Estimated by a model fitted to DFT

[estimated HSE06] baddeleyite-type HfO2, W_Hf-W_Hf complex: neutral-state association energy = 0.17 eV